Rough figures, taken from calculations and perturbed at random

crystal  symmetry  case  functional  remark  E_bind (energy released on pairing) for N_{O}^{5+} + Sc_{Hf}^{1-} -> (N_{O}-Sc_{Hf})^{4+} [eV]
HfO2  Pca21  N on O's site next to Sc on Hf's site  approximate HSE06  the host may rearrange around N_O–Sc_Hf(+4); N_O–Sc_Hf(+4) may not be converged; the host may rearrange around N_O(+5); N_O(+5) may not be converged  1.5